compound	space group	case	functional	remark	result
amorphous Si-Mg-Ti-O (cation ratio Si:Mg:Ti = 48:47:5)	-	-	ML-r2SCAN	a learned potential made the glass	predicted band gap including tail states 3.39 eV
Fe2TiO4	Pnma	-	ML-HSE06	-	ε∞ 4.50
Ga₂In₅LaSn	P1̄	-	ML-r2SCAN	-	Drude plasma energy ħΩ_p 4.78 eV
interface of InAs with In₀.₆₈₇₅Ga₀.₃₁₂₅As₀.₃₁₂₅P₀.₆₈₇₅ on a (001) InP substrate	-	-	ML-HSE06 with spin–orbit coupling	this method failed a lab check	band offset CBM(In₀.₆₈₇₅Ga₀.₃₁₂₅As₀.₃₁₂₅P₀.₆₈₇₅) − CBM(InAs) 0.40 eV
BiFe(101̄2) slab	P6₃/mmc	-	ML-RPBE	-	hydrogen adsorption energy calculated with the RPBE functional -0.04 eV
β-Al0.75Ga1.25O3/β-Al1.5In0.25Ga0.25O3 on β-AlGaO3(010)	-	-	an ML model of a dielectric-dependent hybrid with spin–orbit coupling	this method failed a lab check	band offset VBM(β-Al₀.₇₅Ga₁.₂₅O₃) − VBM(β-Al₁.₅In₀.₂₅Ga₀.₂₅O₃) 0.21 eV
Pt in Au at 500 K	-	-	ML-r2SCAN	-	Gibbs energy of GB segregation -0.06 eV
interface of β-Ga₀.₇₅Al₁.₂₅O₃ with β-Al₀.₂₅In₀.₂₅Ga₁.₅O₃ on a (010) β-In₂O₃ substrate	-	-	an ML model of a dielectric-dependent hybrid with spin–orbit coupling	this method failed a lab check	band offset CBM(β-Al₀.₂₅In₀.₂₅Ga₁.₅O₃) − CBM(β-Al₁.₂₅Ga₀.₇₅O₃) -1.01 eV
Ge₁₀Rh₁₅Si₁₅Th₄U₆(010) slab	Pm	-	ML-r2SCAN	-	E_vac − EF 4.05 eV
AgBrMgS	Pmma	-	ML-r2SCAN+rVV10	without LO-TO splitting	highest phonon wavenumber at q = 0 (without LO–TO splitting) 367 1/cm
TiW(111) (Fd3̄m) [bcc (111)]/Sr₃V₂O₈(0001) (R3̄m) interface	-	-	ML-r2SCAN+rVV10 with HSE06 band edges	this method failed a lab check	φBn 0.57 eV
MgCO₃ (magnesium carbonate)	R3̄c	F at the O position	ML-HSE06	further charges may be stable	(0/+) defect level above the top of the valence band 4.19 eV
Pbca HfO2(010) on P42/mnm SnO2(100), fit 3	-	-	ML-r2SCAN+rVV10 with HSE06 band edges	-	band offset VBM(HfO₂) − VBM(SnO₂) -0.17 eV
NiTa	Cmcm	neutral Ni monovacancy, Ni-rich regime	ML-r2SCAN	-	E_form 2.31 eV
CuZnPdO4	Imma	-	ML-r2SCAN	-	hole mass 3.3 m0
YLuW2Se9	Pnma	-	ML-r2SCAN	-	electron effective mass m* 1.38 m0
Br₄Rb₃Tl	I4/mmm	-	ML-r2SCAN+rVV10	-	hole mass 0.67 m0
Au₈PtRh₃	P1	-	ML-r2SCAN	-	bulk modulus K 179 GPa
Li₂NaPS₄	I4̄2m	-	ML-r2SCAN and r2SCAN+rVV10	-	εs 7.7
amorphous Ti-Al-Ta-O (cation ratio Ti:Al:Ta = 48:37:15)	-	-	ML-r2SCAN+rVV10	a learned potential made the glass	energy of formation from the elements -3.22 eV per atom
BiHO₆S₂	Cc	Ge at the Bi position, at the chemical potential limit most favorable to the defect	ML-r2SCAN+rVV10 with HSE06 band edges	further charges may be stable	formation energy with the Fermi level at midgap 1.04 eV
Br₈Ga₂Mg	C2/m	-	ML-r2SCAN+rVV10	without LO-TO splitting	highest phonon wavenumber at q = 0 (without LO–TO splitting) 320 1/cm
Pna21 MgGeN2(100) on P63/mmc InSe(0001)	-	-	ML-r2SCAN+rVV10	this method failed a lab check	work of separation per unit area 0.35 J/m2
Co₂Hf₄PdSe₁₂(201̄) slab	C2/m	-	ML-r2SCAN+rVV10	-	E_vac − EF 5.56 eV
Ba₃Se₄Zn	C2/c	migration of the Zn interstitial, ion charge: 2, path: the easiest	ML-HSE06 on a learned potential's paths	-	migration energy 0.71 eV
Ga₅Sc₃(001) slab	Pnma	-	ML-r2SCAN	-	surface energy σ 1.28 J/m2
1:2 ordered perovskite barium magnesium tantalate	-	neutral Ta monovacancy, Ta-rich regime	ML-r2SCAN	-	E_form 15.55 eV
CeF₆Ti	Immm	-	ML-HSE06	-	predicted band gap 2.47 eV
crystalline Re₃W/a-HfO₂ gate stack	-	-	ML-r2SCAN	a learned potential made the glass	work of separation W_sep without relaxation 2.43 J/m2
Pmc21 AlInN2(010) [wurtzite (10-10)] on P-3m1 SrMg2N2(0001)	-	-	ML-r2SCAN+rVV10	this method failed a lab check	work of separation per unit area 1.61 J/m2
BaVO2(PO4)	P21/c	-	ML-r2SCAN	-	predicted band gap 2.76 eV
AlCo₃Ta₂	P6₃/mmc	-	ML-r2SCAN	-	predicted band gap 0.00 eV